Rough figures, taken from calculations and perturbed at random

Compound  Space group  System  Theory  Remark  Result
wurtzite zinc(II) oxide  P6_3mc  Sn_Zn–Sn_Zn center  approximate HSE  Sn_Zn–Sn_Zn(+4) may not be converged  transition level above valence band (+4/+2) 1.13 eV
alpha-aluminium oxide  R-3c  Cu_i–C_O center  approximate HSE  C_O–Cu_i(+4) may not be converged; a level of C_O–Cu_i may be missing  binding energy (positive if they attract) (C_O(+2) + Cu_i(+2) → C_O–Cu_i(+4)) 0.16 eV
MgO  Fm-3m  Li on Mg's site next to N on O's site  approximate HSE  -  transition level above valence band (0/-1) 1.87 eV
zircon (ZrSiO4)  -  F_O–F_O center  approximate HSE  the host may rearrange around F_O–F_O(-1); the host may rearrange around F_O(-1)  binding energy (positive if they attract) (F_O(-1) + F_O(0) → F_O–F_O(-1)) 1.02 eV
cubic indium(III) phosphide  F-43m  Mg_In–Cd_In center  approximate HSE  -  transition level above valence band (-1/-2) 0.3 eV
ZrO2  P21/c  Pt migration by the interstitial mechanism, monoclinic, charge +2  approximate HSE  -  migration barrier (along [1 0 1]) 3.47 eV
4H-silicon carbide  -  V_C–Ge_Si center  approximate HSE  -  binding energy (positive if they attract) (Fermi level at mid-gap) 0.47 eV
zircon-type hafnium orthosilicate  -  La_Hf–La_Hf center  approximate HSE  -  binding energy (positive if they attract) (La_Hf(0) + La_Hf(+1) → La_Hf–La_Hf(+1)) -0.08 eV
alpha-quartz silicon dioxide  -  Sn_Si–B_Si center  approximate HSE  the host may rearrange around B_Si–Sn_Si(-3); B_Si–Sn_Si(-3) may not be converged  binding energy (positive if they attract) (B_Si(-1) + Sn_Si(-1) + e⁻ → B_Si–Sn_Si(-3)) 0.41 eV
wurtzite beryllia  -  migration of the ruthenium interstitial, q=+2  approximate r²SCAN  -  migration barrier (in all three dimensions) 3.24 eV
monoclinic HfO2  P21/c  La on Hf's site next to Ta on Hf's site  approximate HSE  -  binding energy (positive if they attract) (La_Hf(0) + Ta_Hf(+1) → La_Hf–Ta_Hf(+1)) 0.35 eV
cubic Y2O3  Ia-3  Si on Y's site next to Zr on Y's site  approximate HSE  -  binding energy (positive if they attract) (Fermi level at the host's own trapped hole's level) -0.11 eV
zinc blende cadmium telluride  -  In_Cd–Cl_Te center  approximate HSE  -  transition level above valence band (+2/0) 1.15 eV
zinc blende gallium antimonide  -  H_i–Te_Sb center  approximate HSE  the host may rearrange around Te_Sb–H_i(0)  binding energy (positive if they attract) (between neutral defects) 1.13 eV
cubic boron arsenide  -  V_B–As_B center  approximate HSE  -  binding energy (positive if they attract) (As_B(+1) + v_B(-1) → As_B–v_B(0)) 1.89 eV
diamond-cubic germanium  -  In_Ge–Ga_Ge center  approximate HSE  -  binding energy (positive if they attract) (Fermi level at the valence band's top) 0.07 eV